ML estimates for materials that may not exist.

GaBO3 (C2/m) was studied in ML-r2SCAN, quasi-harmonic to first order, where its αV/3 at 300 K (r2SCAN) equals 4.4 10⁻⁶/K.

Within ML-r²SCAN, Sr2BeSi (R3) is found to have a modulus of rigidity (G) of 21.4 GPa.

the interface of Zn0.375Cd0.625S with ZnS0.5Te0.5 on AlAs0.625P0.375(001) was studied in ML-HSE06 + spin-orbit coupling (remark: this method failed a lab check), where its VBO (Zn0.375Cd0.625S − ZnS0.5Te0.5) equals -1.15 eV.

the KMgF3 (100)/Sc2Si2O7 (110) heterojunction was studied in ML-r2SCAN+rVV10 with HSE06 band edges, where its VBO (KMgF3 − Sc2Si2O7) equals -1.88 eV.

Pm-3m HoRh(110) on I4/mmm Y2BiO2(001) was studied in ML-r2SCAN+rVV10 (remark: this method failed a lab check), where its work of separation equals 2.55 J m-2.

Sc4GeS2 (Cmcm) was studied in ML-r2SCAN+rVV10, where its E_f equals -1.58 eV per atom.

A neutral V_Zn center in IIr2Zn2 (P4/nmm) (Zn-rich) was studied in ML-r²SCAN, where its formation enthalpy equals 1.31 eV.

amorphous Al55La23P14Ca8 oxide was studied in ML-r²SCAN (remark: a learned potential made the glass), where its static dielectric constant equals 11.4.

a-Si0.49In0.36Ba0.15O1.67 was studied in ML-r2SCAN with HSE06's shift (remark: a learned potential made the glass; this method failed a lab check), where its estimated optical band gap Eg from the Tauc plot equals 4.03 eV.

Within ML-r²SCAN, Al3Tl3Ga2N8 (I-42m) (temperature: 300) is found to have an isotope-pure κph at T = 300 K, averaged over directions (BTE, r2SCAN) of 22.3 W/mK.

LuZr on amorphous Al2O3 was studied in ML-r²SCAN (remark: a learned potential made the glass; this method failed a lab check), where its Φm,eff equals 3.46 eV.

Within ML-r²SCAN, a-Hf0.42La0.4Ti0.18O1.8 (remark: a learned potential made the glass) is found to have a static dielectric constant of 22.4.

ZnBeF4 (I-4) was studied in ML-HSE, where its estimated electronic band gap equals 8.18 eV.

the MnCu3Ge2(001) surface (Pnma) was studied in ML-r²SCAN, where its electron work function equals 4.58 eV.

the interface of β-Al1.25Ga0.75O3 with β-Al1.5In0.5O3 on β-Al0.75Ga1.25O3(010) was studied in an ML model of a dielectric-dependent hybrid + spin-orbit coupling (remark: this method failed a lab check), where its CBO (β-Al1.5In0.5O3 − β-Al1.25Ga0.75O3) equals -0.61 eV.

Within ML-r2SCAN+rVV10, a film of NaF (100) on monoclinic Al2O3 (100) (remark: this method failed a lab check) is found to have a work of separation of 0.62 J m-2.

Within an ML model of a dielectric-dependent hybrid + spin-orbit coupling, the interface of β-Al0.75Ga1.25O3 with β-Al1.5In0.5O3 on β-Al0.75Ga1.25O3(010) (remark: this method failed a lab check) is found to have a VBO (β-Al0.75Ga1.25O3 − β-Al1.5In0.5O3) of 0.24 eV.

Within ML-r²SCAN, Ba3Sr9Al4O16F4 (P422) (at 300 K) is found to have an isotope-pure lattice thermal conductivity (LTC) of 1.89 W/mK.

Within ML-r2SCANh, Ge3SnO7 (P3_221) (remark: without LO-TO splitting) is found to have a highest optical phonon frequency at Γ of 934 1/cm.

Within ML-r2SCAN+rVV10 with HSE06 band edges, Fm-3m Pb(100) on R-3m Bi2Se3(0001) (remark: this method failed a lab check) is found to have an n-type SBH of -0.97 eV.

Within ML-r2SCAN with HSE06 band edges, an Al_Zn center in MgZn7O8 (Cm) (remark: further charges may be stable) is found to have a donor level (1+/0) above Ev of 2.78 eV.

A neutral V_Ag center in Ag2GaBSe4 (I-4) (Ag-rich) was studied in ML-r²SCAN, where its formation enthalpy equals 0.41 eV.

A Si_As center in ScAsO4 (I4_1/amd) was studied in ML-HSE (remark: further charges may be stable), where its acceptor level (0/1−) above Ev equals 0.94 eV.

RbCuPuTe3 (Cmcm) was studied in ML-r2SCAN+rVV10, where its estimated electronic band gap equals 0.00 eV.

a-Hf0.45Zr0.44Si0.11Ox was studied in ML-r2SCAN with HSE06's shift (remark: a learned potential made the glass; this method failed a lab check), where its estimated optical band gap Eg from the Tauc plot equals 5.30 eV.

a film of TaON (100) on tetragonal HfO2 (001) was studied in ML-r2SCAN+rVV10 (remark: this method failed a lab check), where its work of separation equals 2.94 J m-2.

A Mg_Cu center in BaCuScTe2Se (Cmcm) was studied in ML-HSE (remark: further charges may be stable), where its donor level (1+/0) above Ev equals 0.99 eV.

Within ML-r²SCAN, BaDy2Ni4Zn (R-3m) is found to have a plasma frequency of 3.29 eV.

Within ML-r2SCAN with HSE06's shift, amorphous silicon calcium boron oxynitride (Si0.46Ca0.41B0.13O0.778N0.498) (remark: a learned potential made the glass; this method failed a lab check) is found to have an estimated optical band gap Eg from the Tauc plot of 5.01 eV.

Within ML-r2SCAN+rVV10 with HSE06 band edges, the CaO (100)/Bi2O2Se (101) heterojunction, fit 2 is found to have a VBO (CaO − Bi2O2Se) of -1.10 eV.

a-S0.58Ge0.16Sb0.14Ga0.12 was studied in an ML model of a learned potential, where its ρ_mass equals 3.58 g/cm^3.

Within ML-r2SCAN+rVV10, a two-layer Hf3Te2 slab (remark: this method failed a lab check) is found to have a work of separation of 0.459 J m-2.